1. IrAlMnNb (No. 216): ML-r²SCAN root mean square (RMS) electron velocity on the Fermi surface 3.06 ×10⁵ m/s
2. BiHgSrK (No. 216): ML-r2SCAN+rVV10 shifted to the HSE06 gap estimated absorption onset energy minus bandgap 0.116 eV